Machine-learning estimates, not calculations

* orthorhombic ZrPtGe(100) on a tetragonal PdHg(101) substrate: ML-predicted r2SCAN+rVV10 W_sep 3.07 J/m2
* orthorhombic Ru2Si(100) on a TiSi2(010) (Cmcm) substrate: ML-predicted r2SCAN+rVV10 W_sep 5.19 J/m2
* interface between Zr(0001) and B-terminated TiB2(0001): ML-predicted r2SCAN+rVV10 (remark: this method has passed no lab check, and failed one on pairs that react) W_sep 7.43 J/m2
* orthorhombic SrRuO3(100) on a half-Heusler VFeSb(110) substrate: ML-predicted r2SCAN+rVV10 (remark: this method failed a lab check: work of separation) W_sep 3.06 J/m2
* cubic AuZn(111) on a hexagonal Be(10-11) substrate: ML-predicted r2SCAN+rVV10 W_sep 2.56 J/m2
* trigonal Ti3O(10-10) on a cubic HfB12(111) substrate: ML-predicted r2SCAN+rVV10 W_sep 5.52 J/m2
* tetragonal Ba2CaWO6(001) on a defect chalcopyrite ZnIn2Se4(100) substrate: ML-predicted r2SCAN+rVV10 W_sep 0.42 J/m2
* cubic LaPb3(110) on a tetragonal CoPt(001) substrate: ML-predicted r2SCAN+rVV10 W_sep 2.64 J/m2
* cubic Mo3Ge(100) on a hexagonal Co(10-10) substrate: ML-predicted r2SCAN+rVV10 W_sep 4.1 J/m2
* Mn5Si3-type Y5Si3(10-10) on a tetragonal LaOBr(001) substrate: ML-predicted r2SCAN+rVV10 (remark: this method failed a lab check: work of separation) W_sep 0.64 J/m2
* cubic PbSe(100) on a chalcopyrite-type CuPN2(101) substrate: ML-predicted r2SCAN+rVV10 W_sep 1.5 J/m2
* Pnma Ru2Si(010) on P63/mmc LiO(0001): ML-predicted r2SCAN+rVV10 (remark: this method failed a lab check: work of separation) W_sep 1.06 J/m2
* orthorhombic CoAsS(120) on a rhombohedral SrCN2(11-20) substrate: ML-predicted r2SCAN+rVV10 W_sep 0.74 J/m2
* trigonal Ta2C(01-11) on an orthorhombic RuB2(001) substrate: ML-predicted r2SCAN+rVV10 W_sep 4.59 J/m2
* fcc Co(100) on a tetragonal Ti5Se4(110) substrate: ML-predicted r2SCAN+rVV10 W_sep 2 J/m2
* interface between NiAl(110) and AlN(11−20): ML-predicted r2SCAN+rVV10 (remark: this method failed its lab check) W_sep 1.72 J/m2